Machine-learning estimates, not calculations

| compound | functional | remark | ideal work of separation [J/m^2] |
|---|---|---|---|
| CuAl(10-1) on Co2MnSi(211) | ML-predicted r²SCAN+rVV10 | - | 3.91 |
| Fm-3m CsH(110) on I4mm BaSrTi2O6(100) [perovskite (110)] | ML-predicted r²SCAN+rVV10 | - | 0.89 |
| Hf(10-10) on Ti2GaN(10-11) | ML-predicted r²SCAN+rVV10 | - | 3.62 |
| Ta(100) on Pd4S(110) | ML-predicted r²SCAN+rVV10 | - | 5.21 |
| Pm-3m HfRu(111) on Fm-3m K2Te(111) | ML-predicted r²SCAN+rVV10 | this method failed a lab check: work of separation | 0.96 |
| P-6m2 ZrTe(11-20) on Pnnm RuSb2(010) | ML-predicted r²SCAN+rVV10 | this method failed a lab check: work of separation | 1.33 |
| ZrRu(100) on GaAs(110) | ML-predicted r²SCAN+rVV10 | this method failed a lab check: work of separation | 3.19 |
| F-43m AlSb(110) on Pnma ThSe2(101) | ML-predicted r²SCAN+rVV10 | - | 0.72 |
| V(110) in contact with SiC(110) (zinc blende structure) | ML-predicted r²SCAN+rVV10 | this method failed its lab check | 4.48 |
| HfSiS(001) on Ca2Sn(100) | ML-predicted r²SCAN+rVV10 | this method failed a lab check: work of separation | 0.75 |
| InGaN2(010) [wurtzite (10-10)] on ZnSb2O6(101) | ML-predicted r²SCAN+rVV10 | - | 1.45 |
| Pt2Ge(10-10) on CaCd2P2(0001) | ML-predicted r²SCAN+rVV10 | this method failed a lab check: work of separation | 1.56 |